Values estimated by a neural network.

We ran ML-r2SCAN+rVV10 on Na<sub>2</sub>In<sub>2</sub>GeS<sub>6</sub> (space group Pn-3m) (remark: without LO-TO splitting) and found that its highest optical phonon frequency at Γ is 371 1/cm.
When TlAl2F9 (space group P-3c1) is calculated with ML-DFT (r2SCAN), the estimated electronic band gap is 4.13 eV.
When Cs<sub>2</sub>TlCaCl<sub>5</sub> (space group P4/mmm) is calculated with ML-r2SCAN+rVV10 (remark: without LO-TO splitting), the highest optical phonon frequency at Γ is 268 1/cm.
We ran ML-DFT (r2SCAN) on Ni<sub>3</sub>Ge (space group Pm-3m) and found that its rigidity modulus is 100 GPa.
When a film of MnTe(11-20) [P6<sub>3</sub>/mmc] on CdO(100) [Fm-3m] is calculated with ML-r2SCAN+rVV10 with HSE06 band edges, the valence band offset of MnTe with respect to CdO is 1.71 eV.
We ran ML-r2SCAN+rVV10 on a neutral carbon-site vacancy in C<sub>3</sub>H<sub>5</sub>BrO<sub>2</sub>SZn (space group P2<sub>1</sub>2<sub>1</sub>2<sub>1</sub>) (C-rich conditions) and found that its defect formation enthalpy ΔH<sub>f</sub> is 0.68 eV.
When a-Ga<sub>32</sub>Ge<sub>53</sub>P<sub>8</sub>Si<sub>7</sub> is calculated with ML-r2SCAN with HSE06's shift (remark: a learned potential made the glass; this method failed a lab check), the estimated optical band gap (Tauc) is 0.82 eV.
When crystalline Mo<sub>3</sub>Zr on a-Al<sub>2</sub>O<sub>3</sub> is calculated with ML-DFT (r2SCAN) (remark: a learned potential made the glass; this method failed a lab check), the EWF is 3.95 eV.